Predictions of a model fitted to DFT for possibly hypothetical materials (not simulated directly).

Task: estimate the ML-r²SCAN result for a tetragonal Bi4PtCu15(115) slab [P4/mmm, #123].
Answer: work function φ 4.40 eV

Q: What does ML-r2SCAN+rVV10 with HSE06 band edges give for the thorium mononitride (110) (Fm-3m)/silica(110) (I-42d) interface (remark: this method failed a lab check)?
A: The electron barrier height is 2.17 eV.

Task: estimate the ML-r2SCAN on a learned potential's paths result for N migration by the vacancy mechanism in Zr5Nb12N14 [R-3m] (path: the easiest).
Answer: migration energy 2.78 eV

Q: What does ML-r²SCAN give for hafnium oxide covered by Ca3Ta, interfacial oxygen 2 nm⁻² (remark: a learned potential made the glass)?
A: The unrelaxed work of separation is 3.14 J m-2.